Machine-learning estimates, not calculations

## hexagonal tungsten diboride (101̄2) on orthorhombic BiTi₈O₇ (010)
ML-r2SCAN+rVV10 results
work of separation: 2.49 J/m²

## P63/mmc Ti3Al(0001) on Pnnm CuSe2(010)
ML-r2SCAN+rVV10 results
work of separation: 3.21 J/m²

## Pm-3m TmIn3(110) on Fm-3m LaSb(100)
ML-r2SCAN+rVV10 results
work of separation: 1.22 J/m²

## Fm-3m Ag(100) on Pnma SrRuO3(100)
ML-r2SCAN+rVV10 results
work of separation: 1.3 J/m²

## P-3m1 CaI2(0001) on F-43m CuBr(110)
ML-r2SCAN+rVV10 results
work of separation: 0.17 J/m²

## monoclinic tantalum triselenide (001) on hexagonal nickel arsenide (101̄0)
ML-r2SCAN+rVV10 results
work of separation: 0.82 J/m²

## cubic vanadium nitride (100) on cubic scandium trialuminide (100)
ML-r2SCAN+rVV10 results
work of separation: 2.48 J/m²

## body-centered cubic tungsten (100) on rhombohedral RbSmSe₂ (101̄4)
ML-r2SCAN+rVV10 results
remark: this method failed a lab check: work of separation
work of separation: 1.81 J/m²

## cubic ScPt₃ (100) on cubic Ir₃Ge₇ (100)
ML-r2SCAN+rVV10 results
work of separation: 3.34 J/m²

## P4/mmm CoPt(101) on Fm-3m Rb2SnCl6(111)
ML-r2SCAN+rVV10 results
remark: this method failed a lab check: work of separation
work of separation: 0.54 J/m²

## cubic rhodium silicide (100) on zircon-type zirconium silicate (110)
ML-r2SCAN+rVV10 results
remark: this method failed a lab check: work of separation
work of separation: 0.71 J/m²

## hexagonal vanadium phosphide (101̄0) on cubic TiW (110) [bcc (110)]
ML-r2SCAN+rVV10 results
work of separation: 3.92 J/m²

## P42/mnm Ti2N(111) on I41md NbP(001)
ML-r2SCAN+rVV10 results
work of separation: 3.91 J/m²

## cubic neodymium monoselenide (100) on fcc copper (110)
ML-r2SCAN+rVV10 results
work of separation: 1.74 J/m²

## cubic iron(II,III) oxide (100) on orthorhombic strontium pyroniobate (010)
ML-r2SCAN+rVV10 results
remark: this method failed a lab check: work of separation
work of separation: 1.13 J/m²

## cubic lead fluoride (111) on rhombohedral RbLaSe₂ (112̄0)
ML-r2SCAN+rVV10 results
work of separation: 0.83 J/m²